Machine-learning estimates, not calculations

Formula & Theory & Work per unit area to separate the interface into two free surfaces [J/m²] \\
\hline
Pm-3m VIr3(111) on P63/mmc Tl(0001) & estimated r2SCAN+rVV10 & 2.28 \\
TiIr$_{3}$(100) (Pm-3m) grown on ErMg(111) (Pm-3m) & estimated r2SCAN+rVV10 & 4.23 \\